Estimates from a network trained on simulations for materials that may not exist.

Ru in Ti at 550 K by ML-DFT (r2SCAN) => free energy of grain boundary segregation -0.5 eV
O12Si3V5 in Cc, monoclinic by ML-r2SCAN+U (remark: without LO-TO splitting) => maximum zone-center phonon frequency (no LO-TO splitting) 974 1/cm
Br5Cu5HgSe2Zn2 in Pm, monoclinic by ML-hybrid DFT (HSE06) => estimated band-gap energy 1.8 eV
CoIn2O6Pd in P21/c, monoclinic by ML-hybrid DFT (HSE06) => electronic dielectric constant 6.4